Machine-learning estimates, not calculations

Crystal  Method  W_sep [J/m^2]
film of trigonal Sm2O2Se(01-11) on orthorhombic KO(110)  estimated r2SCAN+rVV10  0.8